ScCuSi (space group #147) by ML-DFT-r2SCAN -> formation energy -0.66 eV/atom
Sr3Zr2SnN6 (space group C2/m) by ML-DFT-r2SCAN -> formation energy -1.17 eV/atom